This document contains no calculations or measurements, only machine-learned estimates of what each named method would give. Some random noise has been added.

The binding energy E_b (energy released on pairing) for neutral pair from neutral constituents that ML-estimated HSE06 hybrid DFT assigns to S on N's site next to interstitial F in wurtzite GaN (P63mc) is 3.1 eV.
Turning to Ce-site Y paired with Ce-site Cu in ceria (CeO<sub>2</sub>), the ML-estimated HSE06 hybrid DFT binding energy (positive if they attract) (between neutral defects) amounts to 0.1 eV.
Using ML-estimated r2SCAN meta-GGA, we find that the bulk-to-interface transfer energy (dopant energy at the best interface site minus that in the semiconductor) for the Ta$_{2}$B/Si (110) heterointerface hosting the vanadium interstitial (remark: an idealized interface) is -2.3 eV.
For the magnesium–sulfur complex ($\mathrm{Mg_{Ca}}$–$\mathrm{S_{i}}$) in CaF$_{2}$ (Fm$\bar{3}$m), we find the ML-estimated HSE06 hybrid DFT binding energy (positive if they attract) (between neutral defects) to be 2.1 eV.
The stepwise interstitial binding energy obtained with ML-estimated HSE06 hybrid DFT for a complex of one vacancy and two P on adjoining lattice sites in germanium after capturing an extra Cr atom between lattice sites (remark: all defects neutral) is 3.9 eV.
Evaluating the binding energy (positive if they attract) (between neutral defects) for the (C_i + Ag_Ga) complex in zinc-blende GaP with ML-estimated HSE06 hybrid DFT gives 1.2 eV.
Note on Rh (111)/O-terminated PtCoO$_{2}$ (0001) (delafossite type) with a sheet density of 2.1e14 S atoms per cm² between film and substrate (remark: this method has passed no lab check, and failed one on pairs that react): relaxed work of separation (impurity left on the energetically preferred surface) with ML-estimated r2SCAN+rVV10 is about 2.8 J m-2.
What does ML-estimated r2SCAN meta-GGA give for the interface segregation energy (referenced to the dopant inside the semiconductor, negative if the best interface site attracts it) of interstitial Cr at the interface of Nb$_{6}$C$_{5}$ on Si (111) (remark: an idealized interface)? about -2.0 eV.
This section concerns one Zn atom in an interstitial position at the Si (111) face beneath a layer of Mo$_{3}$Si (A15) (remark: an idealized interface), whose energy of segregation (dopant at the optimal interface site minus dopant in the semiconductor) in ML-estimated r2SCAN meta-GGA is -1.07 eV.
For the interface between Mo (110) and Mo$_{2}$N (001) (anti-anatase type) containing an amount of Zr equivalent to 0.44 ML (remark: not checked against measurements), ML-estimated r2SCAN meta-GGA gives the interfacial work of separation (both surfaces relaxed, impurity retained by the one that binds it more strongly) as 2.6 J m-2.
[ML-estimated HSE06 hybrid DFT] The interstitial-to-cluster binding energy for interstitial Nb attached to a vacancy whose nearest neighbours include three Ge in diamond cubic Si (Fd-3m) (remark: all defects neutral) is 2.8 eV.
In the case of the interface between Na (110) and Ru-terminated RuSi (111) (caesium chloride type) containing N at 8.2 atoms per nm² (remark: not checked against measurements), the work of adhesion (energy per area to part the interface into relaxed surfaces, leaving the impurity where the energy is lower) from ML-estimated r2SCAN meta-GGA is 1.9 J m-2.
With ML-estimated HSE06 hybrid DFT, the pairing energy (positive = bound) for neutral defects for the C_{i}-Zn_{i} associate in rutile SnO2 is 1.22 eV.
